## a-BaSiMgOxNy (Ba:Si:Mg = 51:44:5, O:N = 50:50)
ML-r2SCAN with HSE06's shift results
remark: a learned potential made the glass; this method failed a lab check
predicted Tauc gap: 3.3 eV

## a-SiAlYOxNy (Si:Al:Y = 59:35:6, O:N = 82:18)
ML-r2SCAN with HSE06's shift results
remark: a learned potential made the glass; this method failed a lab check
predicted Tauc gap: 5.6 eV